1. Hf₆Ge(10-1) [C2/m]: an ML model of the study of adsorption in HSE06+D4 (starting from r2SCAN's structures) energy of adsorption of hydrogen from D4-corrected HSE06 -1.22 eV
2. Pd₂Se₃(010) [Pbcn]: ML-RPBE DFT-RPBE adsorption energy E_ads of O 2.24 eV
3. TlCoRhO₄(120) [Pmmn]: ML-r²SCAN meta-GGA (r2SCAN) adsorption energy for *O 1.98 eV
4. Ga4Sb3As [P-43m], (100) surface: an ML model of the study of adsorption in HSE06 (starting from r2SCAN+rVV10's structures) DFT-HSE06 adsorption energy of atomic oxygen 0.52 eV
5. Nd₃Te₄(107) [I4/mmm]: an ML model of the study of adsorption in HSE06+D4 (starting from r2SCAN's structures) energy of adsorption of carbon from D4-corrected HSE06 4.09 eV
6. Ba₂NiSn₃Sb₃Pt₇(11-22) [P-6m2]: ML-RPBE DFT-RPBE adsorption energy E_ads of H -0.23 eV
7. Zr₄AsN₂S(11-20) [P-6m2]: ML-RPBE DFT-RPBE adsorption energy E_ads of C 2.22 eV
8. TiRhAs [P-4m2], (113) surface: ML-r²SCAN meta-GGA (r2SCAN) adsorption energy for *O -1.76 eV
9. Ho₂Ni₁₂As₇(10-10) [P-6]: an ML model of the study of adsorption in HSE06 (starting from r2SCAN's structures) DFT-HSE06 adsorption energy of atomic sulfur -2.06 eV
10. Cu₂Au₆In(100) [C2/m]: an ML model of the study of adsorption in HSE06+D4 (starting from r2SCAN's structures) adsorption energy E_ads of CH₃ calculated using HSE06 with the D4 dispersion correction 0.93 eV
11. IrPt₂Ge₄(11-3) [C2/m]: ML-RPBE DFT-RPBE adsorption energy E_ads of N 1.05 eV
12. Be₇Cr₃Ni₅B₈(0001) [P-3m1]: an ML model of the study of adsorption in HSE06+D4 (starting from r2SCAN+rVV10's structures) energy of adsorption of sulfur from D4-corrected HSE06 -1.66 eV